Properties predicted by machine learning for possibly hypothetical materials (not first-principles results)

Compound	Space group	Method	Free-carrier plasma frequency [eV]
tetragonal BaPd3Rh	I4mm	ML-r2SCAN	3.28